Estimated by a model fitted to DFT

Compound	Space group	System	Theory	Remark	Result
4H-SiC	P63mc	Be on C's site next to Pt on Si's site	estimated HSE06	shallow levels aren't counted	(0/1−) CTL above the VBM 1.52 eV
m-zirconium oxide	-	complex formed by the potassium interstitial and the manganese interstitial	estimated HSE06	shallow levels aren't counted	(3+/2+) CTL above the VBM 2.48 eV